* TaIrGa (Cmcm): ML-r2SCAN meta-GGA resistivity times mean free path along worst axis 25.7 ×10⁻¹⁶ Ω m²
* MgNiP2O7 (P-1): ML-r2SCAN+U shifted to the HSE06 gap birefringence at 589 nm 0.036
* Cu2MoO3 (Immm): ML-r2SCAN meta-GGA size of the spin polarisation at Fermi level 1.6 %
* SbCoF5 (C2/c): ML-r2SCAN+U shifted to the HSE06 gap efficiency of an ideal solar cell 0.5 μm thick by direct absorption 0.0 %